| Formula | Space group | System | Functional | Remark | Result |
|---|---|---|---|---|---|
| AlTiTaO6 | P-31c | (10-12) surface | ML-r2SCAN+U | - | ionization potential 7.6 eV |
| beta-cobalt metal | - | dilute Au dopant | ML-r²SCAN | - | heat of solution from its element 1.2 eV |
| Ta3Ni20B6 | Fm-3m | (110) surface | ML-r²SCAN | - | surface energy 2.7 J/m² |
| La4Zr3O12 | P1, #1 | nitrogen incorporated on the oxygen sublattice (NO) | ML-r2SCAN with HSE06 band edges | further charges may be stable | transition level above valence band (0/-1) 2.0 eV |
| MgCr2O2(SbO4)2 | P-1 | - | ML-r2SCAN+U | - | formation energy -1.9 eV per atom |
| Se2S | C2, #5 | (100) face, from the bulk band edges | ML-r2SCAN+rVV10 | - | ionization potential 5.3 eV |
| monolayer WSSe (Se side down) on VTe2 | - | - | ML-r2SCAN+rVV10 with HSE06 band edges | this method failed a lab check | electron barrier 1.5 eV |
| amorphous Sb77Sr23 oxynitride with 32% N | - | - | ML-HSE | a learned potential made the glass | estimated gap with tail states 2.8 eV |
| Na2TlCl5 | Cmcm, #63 | 300 K | ML-r2SCAN+rVV10 | - | isotopically pure lattice thermal conductivity 0.7 W/(m K) |
| ordered RaZr0.125Ti0.875O3 | I4mm, #107 | - | ML-r²SCAN | - | hole mass 1.7 m_e |
| Sc15In16SbO48 | R3, #146 | (2-1-13) face, from the bulk band edges | ML-r²SCAN | - | ionization potential 5.2 eV |
| LiMn2Pt2Ga | Pmmm, #47 | - | ML-r²SCAN | - | plasma frequency 3.6 eV |